compound & space group & case & theory & remark & E$_{CBM}$ - E(+/0) [eV] \\
\hline
BaB2Se4 & Cc & F on Se's site & ML-r2SCAN+rVV10 with HSE06 band edges & further charges may be stable & 0.81 \\
Ga4SiO8 & C2/m & Bi on Si's site & ML-DD-RSH-CAM & further charges may be stable & 2.94 \\
BaRaY$_{4}$O$_{8}$ & R$\bar{3}$ & Y-on-Ba antisite defect (YBa) & ML-r2SCAN with HSE06 band edges & further charges may be stable & 0.25 \\
chalcopyrite MgGeP$_{2}$ & - & P-on-Mg antisite defect (PMg) & ML-r2SCAN with HSE06 band edges & further charges may be stable & 0.85 \\
Ga$_{3}$YN$_{4}$ & Cm & N vacancy defect (VN) & ML-r2SCAN with HSE06 band edges & further charges may be stable & 0.29 \\
CaTa2O6 & Pbcn & interstitial O & ML-hybrid DFT (HSE06) & further charges may be stable & 4.48 \\
AlS & R$\bar{3}$m & F at the S position (FS) & ML-DD-RSH-CAM & further charges may be stable & 1.03 \\
CdSe & P6$_{3}$mc & interstitial Se (Se$_{\mathrm{i}}$) & ML-hybrid DFT (HSE06) & further charges may be stable & 1.19 \\
Ba$_{2}$CaAl$_{2}$P$_{4}$ & C2/m & Ni at the Al position (NiAl) & ML-r2SCAN+rVV10 with HSE06 band edges & further charges may be stable & 0.96 \\
BiTi2TaO8 & P-1 & interstitial O & ML-r2SCAN with HSE06 band edges & further charges may be stable & 2.76 \\
SiS$_{2}$ & I$\bar{4}$2d & Ca at the S position (CaS) & ML-DD-RSH-CAM & further charges may be stable & 2.26 \\
NaYIrO$_{4}$ & P2$_{1}$/c & interstitial Ir (Ir$_{\mathrm{i}}$) & ML-r2SCAN with HSE06 band edges & further charges may be stable & 0.93 \\